Output of a DFT surrogate for possibly hypothetical materials

monoclinic ScBiAg2Se4(010) surface (P2/m, monoclinic), from the bulk band edges | ML-HSE06 | E_vac − E_VBM 4.98 eV